Machine-learning estimates, not calculations

A sulfur-on-oxygen substitution next to a carbon-on-hafnium substitution in baddeleyite-type HfO2 was studied in surrogate HSE06 (remark: shallow levels aren't counted), where its charge-state transition level (2+/0) referenced to the VBM equals 2.24 eV.